# A fitted model's guesses for materials that may not exist

ML-DFT-HSE06 run on Ba3Sr5MnSn7O24 (Cm) finished: estimated bandgap = 2.80 eV
ML-DFT-HSE06 run on Gd(AsH3)(BH4)2 (Pnma) finished: estimated bandgap = 4.36 eV